Properties predicted by machine learning for materials that may not exist

We ran ML-r2SCAN on Hf3ZrGa4Ni4Ru4 (C2/m) and found that its plasma frequency ωp is 2.68 eV.
When the Al_Si + Si_Al antisite pair in langasite-type CTAS (charge: 0) is calculated with ML-r2SCAN, the formation energy of a close antisite pair is 0.99 eV.
When the Pb(110)/1L WSi2N4 junction is calculated with ML-r²SCAN+rVV10 with HSE06 band edges (remark: this method failed a lab check), the n-SBH is 0.63 eV.
We ran ML-r²SCAN with HSE06 band edges on NbN/AlSb(001) (remark: this method failed a lab check) and found that its n-SBH is 1.13 eV.